CaOSeZn (P6₃mc, hexagonal), (10-10) facet, from the bulk band edges / ML-r2SCAN meta-GGA / E_vac − E_VBM: 5.39 eV